crystal  symmetry  system  theory  remark  result
Zn4Ir  R-3m  -  ML-r²SCAN  -  shear elastic modulus 52 GPa
Na2TaNbO6  R3  Na migration by the interstitial mechanism, charge: 1, path: the easiest  ML-HSE06 on a learned potential's paths  -  E_mig 0.5 eV
a-Te0.48Se0.23As0.2Sb0.09  -  -  ML-r2SCAN+rVV10  a learned potential made the glass  per-atom formation energy 0.0 eV/atom
P4/nmm BiOBr(001) on Fm-3m K2O(111)  -  -  ML-r2SCAN+rVV10  this method failed a lab check  W_sep 0.3 J m⁻²
V3Co4  I4/mmm  (211) surface  ML-r²SCAN  -  surface energy γ 2.8 J m⁻²
junction between CdO and Al0.0625Ga0.9375N, (0001) orientation, at the in-plane lattice constant of GaN  -  -  ML-HSE06 with spin–orbit coupling  this method failed a lab check  valence band offset ΔEv (positive if lower in the second layer) 0.5 eV
amorphous SiO2/HfO2 with an oxide layer of 75% Lu and 25% Sc  -  -  ML-r²SCAN  a learned potential made the glass; this method failed a lab check; the HfO2 is largely crystalline  threshold voltage shift -0.22 V
Pmmn Ag3Sn(001) on P-43m Cu3TaS4(100)  -  -  ML-r2SCAN+rVV10  this method failed a lab check  W_sep 0.8 J m⁻²
a-Sb0.56Se0.27In0.17  -  -  ML-r2SCAN+rVV10  a learned potential made the glass  E-modulus 33 GPa
CuRhNiGe  F-43m  -  ML-r²SCAN  -  orientation-averaged linear expansion coefficient α(300 K) 14 ppm/°C
Cr(110)–V-terminated VB2(0001) interface  -  -  ML-r2SCAN+rVV10  this method failed a lab check  W_sep 5.0 J m⁻²
zircon-type ZrSiO4  -  (100) surface plane  an ML model of the study of adsorption in HSE06+D4 (starting from r2SCAN+rVV10's structures)  -  adsorption energy E_ads of CO calculated using HSE06 with the D4 dispersion correction -0.5 eV
Pt4PdMg5  P4/mmm  -  ML-r²SCAN  -  E_form -0.9 eV/atom
CuTa2Hf5Te12  P1  -  ML-r2SCAN+rVV10  -  plasma frequency 1.7 eV
RhRuScY  I-42m  -  ML-r²SCAN  -  shear elastic modulus 54 GPa
MoRhYO6  P2_1/c  Y vacancy (V(Y)) diffusion, ion charge: 2, path: the easiest  ML-r2SCAN on a learned potential's paths  -  E_mig 2.9 eV
Zn3La2Ac4K12Te18  P6_3  -  ML-r2SCAN+rVV10  -  isotopically pure average lattice thermal conductivity at 300 K (r2SCAN, BTE) 0.6 W/mK
YSiB2O5N  P-1  -  ML-r²SCAN  -  E_form -2.8 eV/atom
ZnTbSbO  P4/nmm  -  ML-r²SCAN  -  bulk modulus B 73 GPa
hexagonal CdS(11-20) with a RbHoO2(10-14) overlayer  -  -  ML-r2SCAN+rVV10  this method failed a lab check  W_sep 0.6 J m⁻²
Cu5Ge2S7  C2  -  ML-r2SCAN+rVV10, from the Fermi surface  -  average Drude plasma frequency 2.1 eV
Li2CeP2(0001) with a HfTe2(0001) overlayer  -  -  ML-r2SCAN+rVV10  this method failed a lab check  W_sep 0.4 J m⁻²
CaAl2O4  Fd-3m  -  ML-r²SCAN  -  shear elastic modulus 53 GPa
PdGeSe3  C2/m  (101) surface plane  ML-r2SCAN+rVV10  -  surface energy γ 0.2 J m⁻²
Ga6Zn6Ca  Immm  -  ML-r²SCAN  -  plasma frequency 6.3 eV
largely disordered Pt3Sn on top of ZrO2, with 2 O/nm² at the interface  -  -  ML-r²SCAN  a learned potential made the glass  rigid work of separation 2.1 J m⁻²
FeTa3Mg4PO11  I4_1/amd  -  ML-r2SCAN+U  -  bulk modulus B 171 GPa
Zn7TlLi2Na4  R-3m  -  ML-r²SCAN  -  predicted band gap Eg 0.0 eV
Ag4Al5Y15O32  P1  -  ML-r²SCAN  -  ε_elec from r2SCAN 3.9
CuTaGe2  P4/nmm  (112) surface plane  ML-RPBE  -  adsorption energy of atomic chlorine at the GGA-RPBE level -1.4 eV
amorphous Hf56Nb24B20 oxynitride with 20% N  -  -  ML-r2SCAN+rVV10  a learned potential made the glass  per-atom formation energy -2.9 eV/atom
a-S0.59Ge0.23Sb0.18  -  -  ML-r2SCAN+rVV10  a learned potential made the glass  per-atom formation energy -0.2 eV/atom